# Learned estimates of DFT results for materials that may not exist (not simulated directly)

Calculations on amorphous Al0.61Y0.39O0.75N0.5 with ML-r2SCAN+rVV10 (remark: a learned potential made the glass) yield a mass density of 4.02 g/cc. Calculations on amorphous Sb64Ge26Ga10 with ML-r2SCAN+rVV10 (remark: a learned potential made the glass) yield a mass density of 5.85 g/cc. With ML-r2SCAN+rVV10, we obtain for amorphous WO3-Nb2O5-SiO2-Al2O3 (molar ratio 71.7:10.4:12.7:5.2) (remark: a learned potential made the glass) a mass density of 4.63 g/cc. Calculations on amorphous SiO2-La2O3-P2O5 (molar ratio 77.3:14.1:8.6) with ML-r2SCAN+rVV10 (remark: a learned potential made the glass) yield a mass density of 3.34 g/cc. Calculations on amorphous Se70Hf22Sb8 with ML-r2SCAN+rVV10 (remark: a learned potential made the glass) yield a mass density of 6.59 g/cc. Calculations on amorphous ZrO2-TiO2-SiO2 (molar ratio 58:21:21) with ML-r2SCAN+rVV10 (remark: a learned potential made the glass) yield a mass density of 4.49 g/cc. Calculations on amorphous Mn82Zr14P4 with ML-DFT (r2SCAN) (remark: a learned potential made the glass) yield a mass density of 6.15 g/cc. With ML-r2SCAN+rVV10, we obtain for amorphous Si0.67Sc0.25Al0.08O0.58N0.84 (remark: a learned potential made the glass) a mass density of 3.10 g/cc. With ML-DFT (r2SCAN), we obtain for amorphous Si65Ni35 (remark: a learned potential made the glass) a mass density of 4.93 g/cc. Calculations on amorphous S29Ge15La56 with ML-r2SCAN+rVV10 (remark: a learned potential made the glass) yield a mass density of 5.90 g/cc. Calculations on amorphous Se69B23Sr8 with ML-r2SCAN+rVV10 (remark: a learned potential made the glass) yield a mass density of 3.90 g/cc. With ML-r2SCAN+rVV10, we obtain for amorphous B63Pt30Al7 oxide (remark: a learned potential made the glass) a mass density of 4.15 g/cc.